Calculated results with some random noise added

Task: estimate the approximate HSE06 result for a defect pair of hafnium-site yttrium and oxygen-site carbon in orthorhombic HfO2 in No. 29.
Answer: binding energy of the complex (Fermi level at the conduction band minimum, positive means attraction) -0.82 eV

Task: estimate the approximate HSE06 result for C on O's site next to S on O's site in α-quartz SiO2 in P3221 (remark: C_O–S_O(-2) has rearranged away from the named sites).
Answer: binding energy of the complex (C_O⁻² + S_O⁰ → (C_O–S_O)⁻², positive means attraction) 1.09 eV

Q: What does approximate HSE06 give for a defect pair of a vacant gallium site and gallium-site hafnium in beta-Ga2O3 (remark: the host may rearrange around Hf_Ga–v_Ga(+1); Hf_Ga–v_Ga can rearrange into a lower defect; v_Ga can rearrange into a lower defect)?
A: The binding energy of the complex (Hf_Ga⁺¹ + Vac_Ga⁰ → (Hf_Ga–Vac_Ga)⁺¹, positive means attraction) is 0.17 eV.

Q: What does approximate HSE06 give for a defect pair of a fluorine interstitial and zirconium-site silicon in baddeleyite (ZrO2) (remark: the host may rearrange around Si_Zr–F_i(0); Si_Zr–F_i can rearrange into a lower defect; the host may rearrange around F_i(0); F_i can rearrange into a lower defect)?
A: The binding energy of the complex (Si_Zr⁰ + F_i⁰ → (Si_Zr–F_i)⁰, positive means attraction) is 0.77 eV.

Q: What does approximate HSE06 give for a defect pair of carbon-site boron and silicon-site aluminum in 3C-SiC in No. 216?
A: The binding energy of the complex (Al_Si⁻¹ + B_C⁰ → (Al_Si–B_C)⁻¹, positive means attraction) is 0.25 eV.

Q: What does approximate HSE06 give for a defect pair of indium-site gallium and oxygen-site fluorine in bixbyite In2O3?
A: The binding energy of the complex (F_O⁺¹ + Ga_In⁰ → (F_O–Ga_In)⁺¹, positive means attraction) is 0.18 eV.

Task: estimate the approximate HSE06 result for a defect pair of hafnium-site tantalum and oxygen-site carbon in monoclinic HfZrO4 in No. 7 (ordered alloy phase).
Answer: binding energy of the complex (C_O⁻² + Ta_Hf⁺¹ → (C_O–Ta_Hf)⁻¹, positive means attraction) 1.31 eV

Q: What does approximate HSE06 give for a defect pair of gallium-site lithium and gallium-site aluminum in wurtzite GaN?
A: The binding energy of the complex (Al_Ga⁰ + Li_Ga⁺¹ → (Al_Ga–Li_Ga)⁺¹, positive means attraction) is -0.34 eV.